Estimates, from a fitted model

Columns: ML-estimated lattice thermal conductivity [W m⁻¹ K⁻¹]; ML-estimated room-temperature thermal conductivity [W/(cm K)]; ML-estimated highest optical phonon frequency [cm-1]; ML-estimated characteristic Debye temperature [K]; ML-estimated volume per atom [Å³/atom]
Al0.69Fe0.31Sb is 4.2 0.066 304 285 22.8
Sn3AsP2 is 5.9 0.280 206 247 22.8
Sn0.03Pb0.97S is 1.6 0.0175 74.8 193 26.1
Yb0.893Pr0.047Ca4Sb12.07 is 0.8 0.069 199 208 28.6
CsScTiS4 is 1.4 0.0097 443 253 25.4
Ba2Mg7Sn3As6P4 is 2.0 0.0133 351 287 24.6
FeGe0.25Sb2Te0.75 is 1.6 0.0176 243 262 23.1
Ta0.81Ni0.25Co0.75Sb is 2.7 0.0256 300 306 17.71
Eu0.62La0.38Pd3 is 2.7 0.183 198 246 17.88
Li8SbCd2 is 1.7 0.223 363 272 18.95
Cs2As3Sb6 is 0.71 0.0088 235 144 35.9
CsBa2P2O11 is 1.2 0.0128 1233 263 16.82
Ba6La2Si2Mo2O9 is 1.5 0.0100 675 275 19.15
Nd0.85Fe2.8Os1.2Sb12 is 1.2 0.0143 255 288 22.8
Ca2.7Ho1.3Bi3 is 1.9 0.0150 188 192 31.2
Sb2SeI (C2/m) is 0.69 0.0082 199 153 32.5
CdSi0.96Ge0.04As2 (I-42d) is 5.2 0.0394 400 274 23.6
CuAsRh2 is 3.3 0.156 256 319 13.50
Cd2AgBiS4 is 0.77 0.0060 293 208 22.6
CaAg2Te2 is 0.54 0.0060 169 168 26.8
Ag3SnSi7 is 4.2 0.0436 412 345 19.30
MgTi0.8Zr0.2Ni2Sb2 is 2.8 0.0315 301 359 17.82
CsCeCdS3 is 1.4 0.0099 322 192 29.9
K2TiGe3O10 is 1.7 0.0196 934 453 14.10
BaCu2GeTe4 (Pmn21) is 0.9 0.0101 227 195 29.7
CsGeO3 (P-1, No. 2) is 1.1 0.0167 882 213 19.66
Ta0.324Ti0.486NiSb is 4.1 0.0370 285 324 18.21
Bi6PdRu is 0.8 0.0495 162 125 26.7
Mn2ZnSb2 is 2.4 0.0321 214 230 23.4
RuGe0.1Sb2Te0.9 is 1.3 0.0208 235 237 23.9
Bi2Te1.68Se1.32 (R-3m, No. 166) is 1.2 0.0110 153 170 31.5
Yb0.94Fe4Se0.1Sb11.97 is 1.2 0.0148 259 285 22.1